ML-r2SCAN meta-GGA gives Si (110) contacted by ErPt₂ a specific interface energy γi of -0.01 J/m2. ML-r2SCAN meta-GGA gives ZnO (0001) contacted by NbPt₂ a specific interface energy γi of 0.57 J/m2. ML-r2SCAN meta-GGA predicts that 6H-SiC (0001̄) contacted by VNi₂Ga has a specific interface energy γi of 1.58 J/m2. ML-r2SCAN meta-GGA gives c-BN (110) contacted by PdSi a specific interface energy γi of 3.60 J/m2. ML-r2SCAN meta-GGA gives In₂AsP (001) contacted by NbO a specific interface energy γi of -0.33 J/m2. ML-r2SCAN meta-GGA gives SiGe (110) contacted by RhTe₂ a specific interface energy γi of 0.47 J/m2. ML-r2SCAN meta-GGA predicts that Cd₂SeTe (001) contacted by V₂C has a specific interface energy γi of 1.26 J/m2. ML-r2SCAN meta-GGA gives AlN (0001) contacted by Sc₃In a specific interface energy γi of 0.50 J/m2. ML-r2SCAN meta-GGA gives InAlP₂ (110) contacted by ScCo a specific interface energy γi of -0.39 J/m2. ML-r2SCAN meta-GGA gives PtTe on Si(001) a specific interface energy γi of 0.19 J/m2. ML-r2SCAN meta-GGA predicts that Ga₂AsP (110) contacted by LaSi has a specific interface energy γi of -0.60 J/m2. ML-r2SCAN meta-GGA predicts that Ga₂AsSb (001) contacted by ScIr has a specific interface energy γi of 0.52 J/m2.